Surrogate-model predictions for known or invented materials (not simulated directly).

amorphous Si47Y40Ti13 oxide was studied in an ML model of a learned potential, where its mass density ρ_m equals 3.68 g/cc.

Within an ML model of a learned potential, glassy antimony-tellurium-sulfur (11 at.% Sb, 16 at.% Te and 73 at.% S) is found to have a mass density ρ_m of 3.38 g/cc.

amorphous Si90Ti10 oxide was studied in an ML model of a learned potential, where its mass density ρ_m equals 2.22 g/cc.

glassy La₁₉.₅Si₁₂.₁Al₁₀O₃₈.₆N₁₉.₉ was studied in an ML model of a learned potential, where its mass density ρ_m equals 4.81 g/cc.

Within an ML model of a learned potential, glassy Si₂₂.₄Y₁₃.₂Al₃.₁O₄₅.₄N₁₅.₉ is found to have a mass density ρ_m of 3.62 g/cc.

glassy Si₂₄.₇Al₁₅.₁O₃₆.₁N₂₄.₁ was studied in an ML model of a learned potential, where its mass density ρ_m equals 2.77 g/cc.

Within an ML model of a learned potential, amorphous Se70Mg19Y11 oxide is found to have a mass density ρ_m of 3.70 g/cc.

amorphous Al51Sb49 oxynitride with 19% N was studied in an ML model of a learned potential, where its mass density ρ_m equals 4.33 g/cc.

Within an ML model of a learned potential, glassy Al₂₀.₇Si₁₈.₃O₄₇.₆N₁₃.₄ is found to have a mass density ρ_m of 2.73 g/cc.

Within an ML model of a learned potential, glassy Si₂₀.₉Ti₇.₉Hf₅.₅O₅₉.₈N₅.₉ is found to have a mass density ρ_m of 3.32 g/cc.

glassy arsenic-sulfur (17 at.% As and 83 at.% S) was studied in an ML model of a learned potential, where its mass density ρ_m equals 2.38 g/cc.

glassy germanium-silicon-tellurium-sulfur (7 at.% Ge, 15 at.% Si, 38 at.% Te and 40 at.% S) was studied in an ML model of a learned potential, where its mass density ρ_m equals 3.55 g/cc.

Within an ML model of a learned potential, amorphous Ge23Si20Sb2Te49Se6 is found to have a mass density ρ_m of 4.63 g/cc.

Within an ML model of a learned potential, glassy germanium-tellurium (14 at.% Ge and 86 at.% Te) is found to have a mass density ρ_m of 5.52 g/cc.

Within an ML model of a learned potential, amorphous Si73Ti15Sc12 oxide is found to have a mass density ρ_m of 2.43 g/cc.

Within an ML model of a learned potential, amorphous Sb72Al28 oxynitride with 13% N is found to have a mass density ρ_m of 4.62 g/cc.

Within an ML model of a learned potential, glassy Si-La-Ti-O (cation ratio Si:La:Ti = 62:26:12) is found to have a mass density ρ_m of 3.51 g/cc.

glassy Mg-Y-Si-O (cation ratio Mg:Y:Si = 51:26:23) was studied in an ML model of a learned potential, where its mass density ρ_m equals 3.62 g/cc.

glassy Al-La-Si-O (cation ratio Al:La:Si = 62:25:13) was studied in an ML model of a learned potential, where its mass density ρ_m equals 3.87 g/cc.

glassy Si-Sr-Ti-O (cation ratio Si:Sr:Ti = 58:32:10) was studied in an ML model of a learned potential, where its mass density ρ_m equals 3.16 g/cc.

glassy Sc₂₁.₉Si₁₈O₄₂.₇N₁₇.₄ was studied in an ML model of a learned potential, where its mass density ρ_m equals 3.32 g/cc.

Within an ML model of a learned potential, glassy gallium-silicon-tellurium-selenium (14 at.% Ga, 15 at.% Si, 21 at.% Te and 50 at.% Se) is found to have a mass density ρ_m of 4.16 g/cc.

Within an ML model of a learned potential, glassy silicon-antimony (59 at.% Si and 41 at.% Sb) is found to have a mass density ρ_m of 4.53 g/cc.

glassy germanium-arsenic-antimony-tellurium-sulfur (27 at.% Ge, 22 at.% As, 8 at.% Sb, 13 at.% Te and 30 at.% S) was studied in an ML model of a learned potential, where its mass density ρ_m equals 4.28 g/cc.

Within an ML model of a learned potential, amorphous Si68Ti22Sr10 oxide is found to have a mass density ρ_m of 2.69 g/cc.

amorphous Al95Ti5 oxide was studied in an ML model of a learned potential, where its mass density ρ_m equals 2.98 g/cc.

glassy silicon-tellurium-sulfur (24 at.% Si, 21 at.% Te and 55 at.% S) was studied in an ML model of a learned potential, where its mass density ρ_m equals 2.60 g/cc.

Within an ML model of a learned potential, glassy Y₁₆.₇Si₁₃.₉La₉.₂O₄₆.₉N₁₃.₂ is found to have a mass density ρ_m of 4.79 g/cc.

Within an ML model of a learned potential, glassy gallium-germanium-silicon-selenium (10 at.% Ga, 20 at.% Ge, 5 at.% Si and 65 at.% Se) is found to have a mass density ρ_m of 4.05 g/cc.

glassy Si₃₁.₄Mg₆.₈Y₁.₆O₃₆.₇N₂₃.₅ was studied in an ML model of a learned potential, where its mass density ρ_m equals 2.81 g/cc.

Within an ML model of a learned potential, amorphous Sb26Ge16Te49S9 is found to have a mass density ρ_m of 5.56 g/cc.

glassy Al-Ga-Mg-Ti-O (cation ratio Al:Ga:Mg:Ti = 46:33:13:8) was studied in an ML model of a learned potential, where its mass density ρ_m equals 3.49 g/cc.